Approximate values from a learned model for materials that may not exist.

ML-r²SCAN+rVV10 run on Sb2OS2 (C2/m), at 300 K finished: thermal diffusivity α (lattice only) = 1.4 mm²/s